At the ML-r²SCAN with HSE06 band edges level, interstitial Co (Co_i) in bismuth selenite (space group P21/c) (in the growth environment that most promotes this defect) (remark: further charges may be stable) shows a defect formation enthalpy with the Fermi energy at midgap of 1.9 eV.

According to ML-r²SCAN+rVV10 with HSE06 band edges, Al incorporated on the Mg sublattice (Al_Mg) in As4MgSn2Zn (space group I-4) (in the growth environment that most promotes this defect) (remark: further charges may be stable) has a defect formation enthalpy with the Fermi energy at midgap of 0.0 eV.

According to ML-r²SCAN with HSE06 band edges, Co incorporated on the Sc sublattice (Co_Sc) in C3Sc4 (space group I-43d) (in the growth environment that most promotes this defect) (remark: further charges may be stable) has a defect formation enthalpy with the Fermi energy at midgap of 1.8 eV.

According to an ML model of the study of a defect (r²SCAN, against HSE06's band edges), interstitial H (H_i) in Hg2MgSe3 (space group Imm2) (remark: further charges may be stable) has a defect formation energy E_f (EF at midgap, most favorable chemical potentials) of 0.9 eV.

At the ML-r²SCAN+rVV10 with HSE06 band edges level, Gd incorporated on the Hg sublattice (Gd_Hg) in BeHg2S3 (space group Cmc21) (in the growth environment that most promotes this defect) (remark: further charges may be stable) shows a defect formation enthalpy with the Fermi energy at midgap of 0.5 eV.

According to an ML model of the study of a defect (r²SCAN, against HSE06's band edges), interstitial Pt (Pt_i) in CO4Si (space group P-62m) (remark: further charges may be stable) has a defect formation energy E_f (EF at midgap, most favorable chemical potentials) of 4.5 eV.

According to ML-r²SCAN with HSE06 band edges, Sn on the Li site (Sn_Li) in Li4Se8Sn3 (space group R-3m) (in the growth environment that most promotes this defect) (remark: further charges may be stable) has a defect formation enthalpy with the Fermi energy at midgap of -0.3 eV.

At the ML-r²SCAN with HSE06 band edges level, Sn on Bi's site in Rb4ZnBi2 (space group R-3m) (in the growth that favours it most) (remark: further charges may be stable) shows a defect formation enthalpy with the Fermi energy at midgap of 0.7 eV.